# Machine-learning estimates for materials that may not exist

ML-r²SCAN run on MgCa2SnH2 (space group Cmcm) finished: effective mass of a hole (m*_h) = 0.4 m₀